Estimated by a model fitted to DFT

When Fm-3m Rh(100) on Fm-3m Li2Te(111) is calculated with estimated r²SCAN+rVV10 (remark: this method failed a lab check: work of separation), the work of separation is 1.46 J/m².
We ran estimated r²SCAN+rVV10 on W(111) [Pm-3n] on LuMg(100) [Pm-3m] and found that its work of separation is 4.25 J/m².
When Ir(100) [Fm-3m] on SiTe₂(0001) [P-3m1] is calculated with estimated r²SCAN+rVV10, the work of separation is 2.8 J/m².
We ran estimated r²SCAN+rVV10 on HfIr₃(111) [Pm-3m] on Sm(0001) [P6₃/mmc] and found that its work of separation is 4.03 J/m².
When LaMg(100) [Pm-3m] on TiC(100) [Fm-3m] is calculated with estimated r²SCAN+rVV10, the work of separation is 2.13 J/m².
When Pm-3m ZrIr3(100) on P6/mmm YCu5(10-10) is calculated with estimated r²SCAN+rVV10, the work of separation is 4.59 J/m².
When Cs₂PbCl₆(100) [Fm-3m] on Ca₂Ta₂O₇(100) [Fd-3m] is calculated with estimated r²SCAN+rVV10, the work of separation is 0.69 J/m².
We ran estimated r²SCAN+rVV10 on Fm-3m HfO2(111) on P-3m1 Nd2O2Se(0001) and found that its work of separation is 1.27 J/m².
We ran estimated r²SCAN+rVV10 on Y(0001) on TiSi2(010) (C54 structure) (remark: this method has passed no lab check, and failed one on pairs that react) and found that its work of separation is 3.02 J/m².
We ran estimated r²SCAN+rVV10 on BaMoO₃(100) [Pm-3m] on Fe₂B(101) [I4/mcm] and found that its work of separation is 2.67 J/m².
When Sr-terminated cubic perovskite-structured SrVO₃(001) with a Ni(111) overlayer is calculated with estimated r²SCAN+rVV10 (remark: this method has passed no lab check, and failed one on pairs that react), the work of separation is 1.31 J/m².
We ran estimated r²SCAN+rVV10 on Pm-3m TbMg(100) on P63mc Ru7B3(0001) and found that its work of separation is 4.36 J/m².
When Pm-3m ThRh3(100) on Fd-3m Ge(100) is calculated with estimated r²SCAN+rVV10 (remark: this method failed a lab check: work of separation), the work of separation is 4.67 J/m².
When Ir(111) [Fm-3m] on LaNbO₄(010) [C2/c] is calculated with estimated r²SCAN+rVV10 (remark: this method failed a lab check: work of separation), the work of separation is 1.13 J/m².
When ThCl₄(101) [I4₁/amd] on ZnSnAs₂(110) [I-42d] is calculated with estimated r²SCAN+rVV10, the work of separation is 0.34 J/m².
When Pmmn CuTe(001) on P63mc AlN(0001)A is calculated with estimated r²SCAN+rVV10 (remark: this method failed a lab check: work of separation), the work of separation is 0.26 J/m².